crystal; space group; case; functional; remark; result
ZnYSeO6; P-31c, no. 163; -; ML-r2SCAN+U; -; bulk modulus B_0 140 GPa
HfTi2ZnN (103) surface; P4/mmm, no. 123; -; ML-DFT (r2SCAN); -; surface energy σ 2.20 J/m²
TlZn2AgF12; P-31c; -; ML-DFT (r2SCAN); -; ΔH_f -1.79 eV per atom
In2CF2; P-1, no. 2; T = 300 K; ML-DFT (r2SCAN); -; lattice thermal conductivity κ_l in the absence of isotopic disorder 2.23 W/(m K)
amorphous N0.45B0.34P0.21; -; -; ML-DFT (r2SCAN); a learned potential made the glass; density 2.53 g/cm3
Sc4Mg; C2/m, no. 12; -; ML-hybrid DFT (HSE06); -; estimated band gap 0.00 eV
Sr6Nb2O11; P1, no. 1; neutral O vacancy defect (Vac(O)), O-rich; ML-r2SCAN+rVV10; -; E_f 6.32 eV
LiAgFeF5; C2/c, no. 15; -; ML-DFT (r2SCAN); -; average electron effective mass 25.1 m_0
Al in Mo at 500 K; -; -; ML-DFT (r2SCAN); -; free energy change per solute atom on segregation from the bulk to grain boundaries -0.25 eV
amorphous aluminum silicon niobium oxynitride (Al0.79Si0.15Nb0.06O0.904N0.487); -; -; ML-DFT (r2SCAN); a learned potential made the glass; static dielectric constant 9.7
R-3m KNdTe2(10-14) on F-43m GaAs(100), fit 2; -; -; ML-r2SCAN+rVV10 with HSE06 band edges; 4f levels left out; VBO (KNdTe2 − GaAs) -0.59 eV
Sr10Pd; C2/m; (001) surface; ML-r2SCAN+rVV10; -; workfunction 2.66 eV
amorphous Ge24Ag12Te46Fe18; -; -; ML-r2SCAN with HSE06's shift; "a learned potential made the glass; this method failed a lab check"; estimated Tauc gap energy E_T 0.70 eV
film of ruthenium disulfide (100) on zirconium germanate (001); -; -; ML-r2SCAN+rVV10; this method failed a lab check; work of separation W_sep 0.98 J/m²
Co3Pt on amorphous ZrO2; -; -; ML-DFT (r2SCAN); "a learned potential made the glass; this method failed a lab check"; effective gate work function φ_m,eff 4.56 eV
TiCuSi; R-3m; (01-12) surface; ML-RPBE; -; DFT-RPBE OH adsorption energy -1.38 eV